Approximate values from a learned model for real and hypothetical materials (not calculations)

ML-r²SCAN+rVV10 with HSE06 band edges run on rhombohedral CaSnF6(01-12) with a hexagonal Co(0001) overlayer (remark: this method failed a lab check) finished: electron barrier = 1.35 eV